These calculated values have been blurred a little, so none is exact

formula  symmetry  case  method  remark  result
cubic GaP  -  zinc–vacancy defect pair (ZnGa–VP)  approximate HSE06  -  E(0/+2) - E_VBM 0.04 eV
MgO  Fm-3m  vacancy of O next to a vacancy of O  approximate HSE06  -  E(+2/+3) - E_VBM 2.43 eV
wurtzite AlN  P6₃mc, #186  germanium–silicon defect pair (GeAl–SiAl)  approximate HSE06  -  E(0/+2) - E_VBM 4.07 eV
zincblende SiGe  -  antimony–vacancy defect pair (SbSi–VSi), an ordered alloy  approximate HSE06  Sb_Si–v_Si(0) can rearrange into a lower defect; Sb_Si–v_Si(-1) can rearrange into a lower defect; Sb_Si–v_Si can rearrange into a lower defect  E(−1/0) - E_VBM 0.43 eV
monoclinic Hf1 O4 Zr1  Pc, #7  carbon–scandium defect pair (CO–ScHf), an ordered alloy  approximate HSE06  -  E(+1/+2) - E_VBM 2.92 eV
Ge-I  -  carbon–vacancy pair (CGe–VGe)  approximate HSE06  -  E(−2/−1) - E_VBM 0.72 eV
m-HfO₂  -  magnesium–fluorine defect pair (Mg_Hf–Fᵢ)  approximate HSE06  Mg_Hf–F_i(-1) can rearrange into a lower defect; Mg_Hf–F_i can rearrange into a lower defect  E(−3/−1) - E_VBM 1.55 eV
cubic Y₂O₃  Ia3̄, #206  germanium–nitrogen defect pair (GeY–NO)  approximate HSE06  -  E(0/+1) - E_VBM 2.27 eV
α-SnO  P4/nmm, #129  fluorine–yttrium defect pair (FO–YSn)  approximate HSE06  F_O–Y_Sn(+2) has rearranged away from the named sites; F_O–Y_Sn(0) has rearranged away from the named sites  E(0/+2) - E_VBM 0.23 eV
4H-SiC  P6₃mc, #186  aluminum–germanium defect pair (AlSi–GeSi)  approximate HSE06  -  E(−1/0) - E_VBM 0 eV
wurtzite GaN  P63mc  Sc on Ga's site next to a vacancy of Ga  approximate HSE06  Sc_Ga–v_Ga can rearrange into a lower defect  E(0/+1) - E_VBM 0.68 eV
BN  F-43m  C on B's site next to a vacancy of B  approximate HSE06  -  E(−2/−1) - E_VBM 2.65 eV